crystal	space group	case	functional	result
In<sub>2</sub>HfN<sub>2</sub>	#71	V<sub>Hf</sub><sup>0</sup>, Hf-rich	ML-DFT (r2SCAN)	defect formation energy (no ionic relaxation) 8.6 eV
Sc<sub>3</sub>La<sub>3</sub>IrTe<sub>2</sub>	#189	-	ML-DFT (r2SCAN)	ε<sub>2</sub> at 2 eV excluding the intraband (Drude) term 12.1
Al<sub>4</sub>Ni<sub>4</sub>Pd<sub>9</sub>Pt<sub>2</sub>Au	#8	-	ML-DFT (r2SCAN)	μ_0M_s 0.156 T
PtRhBi<sub>2</sub>	#164	-	ML-DFT (r2SCAN)	cohesion energy 4.16 eV/atom